All values below are estimates from a machine-learned model of what the named method would give, not calculations or measurements. Some random noise has been added.

Method: estimated r2SCAN+rVV10; property: impurity-modified work of separation; structure: the V(110)/lithium niobate-type LiTaO3(10-10) interface with 0.27 ML of C (remark: this method failed a lab check: a work of adhesion's change between two substrates); value: 2.0 J/m2.
The estimated r2SCAN number for the relaxed work of separation of the W(110)/Si-ended CoSi(111) (FeSi structure) stack with Ti impurities at 1.3e15 cm⁻² between the layers (remark: not checked against measurements) is 4.3 J/m².
The entry for Nb(110) in contact with ilmenite-type MgTiO3(10-14) across an interface containing 1.1e15 atoms/cm² of S (remark: this method failed a lab check: a work of adhesion's change between two substrates) records the estimated r2SCAN+rVV10 relaxed work of separation as about 0.84 J/m².
Turning to an overlayer of RuAl(110) on YOF(0001) (rhombohedral oxyfluoride structure) with H at 4.0 atoms per nm² at the buried interface (remark: this method failed a lab check: a work of adhesion's change between two substrates), the estimated r2SCAN+rVV10 work of separation (relaxed separated slabs minus the joined interface, per unit area, with the impurity on its preferred side) amounts to about 0.59 J/m².
For a system consisting of the Sr(111)-on-TiAl-ended antiperovskite-type Ti3AlC(001) interface carrying S at 4.3 atoms per nm² (remark: this method has passed no lab check, and failed one on pairs that react), the estimated r2SCAN+rVV10 impurity-modified work of separation is 1.0 J/m2.
The work of adhesion (energy per area to part the interface into relaxed surfaces, leaving the impurity where the energy is lower) for the Ca(111)/B-ended CuAl2-type W2B(001) junction incorporating 7.3e14 H atoms per square centimetre (remark: this method has passed no lab check, and failed one on pairs that react), according to estimated r2SCAN+rVV10, is 1.7 J/m2.
Going by estimated r2SCAN, the work of separation for the In(101)/fluorite-type NiSi2(110) boundary decorated with an amount of S equivalent to 2/3 ML (remark: not checked against measurements) should be 0.3 J/m².
What does estimated r2SCAN give for the relaxed separation work of an overlayer of Ti(0001) on Sr-ended orthorhombic perovskite-type SrHfO3(010) with 8.5e14 B atoms per square centimetre at the buried interface (remark: not checked against measurements)? 1.3 J/m2.
The interfacial work of separation (both surfaces relaxed, impurity retained by the one that binds it more strongly) for Cr(110) on FeB-type TiB(210) with 5.1e14 atoms/cm² of O where the two meet (remark: this method has passed no lab check, and failed one on pairs that react), according to estimated r2SCAN+rVV10, is 3.1 J/m2.
In estimated r2SCAN+rVV10, the relaxed adhesion energy (work per area to split the interface, minimized over which surface keeps the impurity) associated with the Mo(110)/Mo-ended cubic perovskite-type SrMoO3(001) interface with Zr at a coverage of 0.67 ML (remark: this method has passed no lab check, and failed one on pairs that react) is 3.58 J/m².
With the estimated r2SCAN+rVV10 functional, the relaxed work of separation (impurity left on the energetically preferred surface) for GeO2(101) (rutile structure) coated with Pt(111), with F at an areal density of 10.8 nm^-2 at the boundary (remark: this method failed a lab check: a work of adhesion's change between two substrates) works out to 1.6 J/m2.
Here the relaxed separation work for Cr(110) on orthorhombic perovskite-type NaTaO3(001) with 3.9e14 Cl atoms per square centimetre trapped beneath the film (remark: not checked against measurements) is given by estimated r2SCAN as 0.27 J/m².
The estimated r2SCAN+rVV10 number for the separation energy per unit area (after relaxation, impurity kept on the side that minimizes the energy) of RuAl(110) bonded to TaB(111) (CrB structure) with F impurities at 9.8e14 cm⁻² in between (remark: this method has passed no lab check, and failed one on pairs that react) is about 0.9 J/m2.
Density functional theory with estimated r2SCAN+rVV10 puts the work of adhesion (energy per area to part the interface into relaxed surfaces, leaving the impurity where the energy is lower) for NiAl(110) on TiB(210) (FeB structure) with C at a dose of 7.7e14 cm^-2 trapped beneath the film (remark: this method has passed no lab check, and failed one on pairs that react) at 2.3 J/m2.
The estimated r2SCAN relaxed separation energy per unit area for the interface between Al(111) and TaSi2(11-21) (C40 structure) containing F at a dose of 5.2e14 cm^-2 (remark: not checked against measurements) is 1.2 J/m2.
